Machine-learning estimates, not calculations

We ran ML-HSE06 on germanium replacing an indium atom paired with a cobalt interstitial in bixbyite In2O3 and found that its binding energy with pair and constituents neutral is -0.16 eV.
When interstitial F next to interstitial N in monoclinic HfO2 is calculated with ML-estimated HSE06, the complex binding energy with E_F at the host's own trapped hole's level is 0.46 eV.
When Fe on Ge's site next to interstitial N in rutile GeO2 is calculated with surrogate HSE06, the fixed-charge binding energy for Fe_Ge(0) + N_i(+2) → Fe_Ge–N_i(+2) is 0.84 eV.
When the nearest-neighbour pair of Re on the Hf sublattice and one Ta atom in place of a host Hf atom in Hf0.5Zr0.5O2 in hafnia's polar orthorhombic form, with Hf and Zr in alternate (001) planes is calculated with ML-predicted HSE06, the association energy for Re_Hf(-3) + Ta_Hf(-3) → Re_Hf–Ta_Hf(-6) is -0.58 eV.
We ran estimated HSE06 on a complex of Be substituting for Si and Hf in place of one Si atom in α-quartz SiO2 and found that its neutral binding energy is 1.21 eV.
We ran surrogate HSE06 on Ga on O's site next to Na on Ti's site in anatase TiO2 (I41/amd) and found that its binding energy of the pair in charge state -2 is 0.9 eV.
We ran estimated HSE06 on a nearest-neighbor pair of a missing nitrogen atom and phosphorus on the nitrogen site in wurtzite AlN and found that its pair binding energy at total charge +1 is 0.39 eV.
When Bi on Si's site next to Pd on Si's site in diamond cubic Si (Fd-3m) is calculated with ML-HSE06, the E_B (neutral) is 0.82 eV.
We ran ML-HSE06 on Se substituting for O next to the Sr_Zr substitutional defect in baddeleyite (ZrO2) and found that its binding energy of the +2 complex is 1.91 eV.
When the In_Ga-Y_Ga complex in β-Ga2O3 is calculated with surrogate HSE06, the fixed-charge binding energy for In_Ga(0) + Y_Ga(0) → In_Ga–Y_Ga(0) is -0.02 eV.
When Mn on Ga's site next to interstitial C in zinc-blende GaAs is calculated with ML-estimated HSE06, the binding energy of the 0 complex is 0.95 eV.
When substitutional C on the O site with Mn at an interstitial site as its nearest neighbour in θ-Al2O3 is calculated with estimated HSE06, the binding energy of the neutral pair is 2.87 eV.
When substitutional fluorine on the carbon sublattice next to an O_i interstitial in 3C-SiC (F-43m) is calculated with ML-HSE06, the binding energy (attraction positive) for F_C(+1) + O_i(0) → F_C–O_i(+1) is 1.25 eV.
When a lithium atom at an interstitial site beside carbon replacing an oxygen atom in B4 ZnO is calculated with surrogate HSE06, the charge-conserving binding energy for C_O(0) + Li_i(+1) → C_O–Li_i(+1) is 0.2 eV.
We ran surrogate HSE06 on Ti at a site normally held by B and Ti occupying one B site on neighbouring sites in c-BN and found that its binding energy of the -2 complex is 1.02 eV.
We ran estimated HSE06 on substitutional Hf on the Zn site in the first coordination shell of the Ag-on-Zn substitution in zinc-blende ZnS and found that its binding energy when E_F lies at mid-gap is 0.9 eV.
We ran ML-predicted HSE06 on tantalum on the silicon site next to a vacant nitrogen site in β-Si3N4 (P63/m) and found that its binding energy for Ta_Si(0) + v_N(-1) → Ta_Si–v_N(-1) is 3.29 eV.
We ran estimated HSE06 on the Mg-on-Ge substitution with In at a site normally held by Ge as its nearest neighbour in germanium and found that its complex binding energy with E_F at the conduction band's bottom is -0.93 eV.
We ran estimated HSE06 on a C atom occupying a Ga site next to a Fe_i interstitial in wurtzite GaN (P63mc) and found that its binding energy, neutral complex from neutral partners is 1.57 eV.
When Bi at a site normally held by C in the first coordination shell of one Cr atom in an interstitial position in C (Fd-3m) is calculated with surrogate HSE06, the binding energy (positive if they attract) (Bi_C(-1) + Cr_i(0) → Bi_C–Cr_i(-1)) is 2.39 eV.
When F on Si's site next to P on Ge's site in zinc-blende SiGe (an ordered alloy) is calculated with surrogate HSE06, the binding energy of the complex formed via F_Si(-1) + P_Ge(+1) + e⁻ → F_Si–P_Ge(-1) is 1.48 eV.
We ran ML-estimated HSE06 on the first-neighbour pair formed by Al substituting for B and Ta occupying one B site in cubic BAs (F-43m) and found that its binding energy in the neutral charge state is 0.09 eV.
We ran ML-HSE06 on B on La's site next to interstitial C in rhombohedral LaAlO3 and found that its binding energy (positive if they attract) (B_La(0) + C_i(+4) → B_La–C_i(+4)) is 2.76 eV.